Y4In2Fe6O3 (C2/m) by ML-HSE -> predicted band gap E_g 0.00 eV
Sr3TeO6 (R-3) by ML-HSE -> predicted band gap E_g 4.77 eV
BaC2O4 (P-1) by ML-DD-RSH-CAM with spin-orbit coupling -> predicted band gap E_g 7.87 eV
Cd3HgS2F4 (Ibca, no. 73) by ML-HSE -> predicted band gap E_g 2.21 eV
ZnCaO2 (P4/mmm, no. 123) by ML-DD-RSH-CAM with spin-orbit coupling -> predicted band gap E_g 3.51 eV
Ni2SrS4 (P21/m, no. 11) by ML-HSE -> predicted band gap E_g 1.70 eV
CuZnBeAlTe4 (I-4) by ML-HSE06+D3 -> predicted band gap E_g 2.35 eV
NpHI6 (P-1, no. 2) by ML-HSE -> predicted band gap E_g 1.11 eV
ZrRa4O6 (R-3c, no. 167) by ML-HSE -> predicted band gap E_g 4.17 eV
Ga8V7SiO28 (P1) by ML-HSE -> predicted band gap E_g 2.35 eV
Al2Ba3As4 (Pnma, no. 62) by ML-HSE -> predicted band gap E_g 1.75 eV
Ca3LiK6As5H4 (P-1, no. 2) by ML-HSE -> predicted band gap E_g 1.41 eV
FrLiP2O6 (Pc, no. 7) by ML-GW (G₀W₀@r2SCAN) -> predicted band gap E_g 8.81 eV
AgZnInSe3 (Cm) by ML-HSE -> predicted band gap E_g 0.95 eV
Ba2Al3BS8 (P1) by ML-HSE -> predicted band gap E_g 4.01 eV
Sb4TeO5 (R3m, no. 160) by ML-HSE -> predicted band gap E_g 1.52 eV
AcAlB2O6 (C2, no. 5) by ML-G0W0 with spin-orbit coupling -> predicted band gap E_g 7.64 eV
Y4ZnP2Pd (P-6m2, no. 187) by ML-HSE -> predicted band gap E_g 0.00 eV
AlScGaNbO7 (Ima2) by ML-HSE -> predicted band gap E_g 4.40 eV
C9H11FN6O2 (P-1, no. 2) by ML-HSE -> predicted band gap E_g 4.17 eV
Lu3Pb2Ba4As3Te18 (Cm, no. 8) by ML-DD-r2SCANH with spin-orbit coupling -> predicted band gap E_g 0.66 eV
Mg2K2AsSb (P4mm, no. 99) by ML-HSE -> predicted band gap E_g 1.77 eV
Ta2Sr5O10 (P-6, no. 174) by ML-HSE -> predicted band gap E_g 4.57 eV
Rb2Sc2HfS6 (Immm) by ML-HSEsol -> predicted band gap E_g 2.47 eV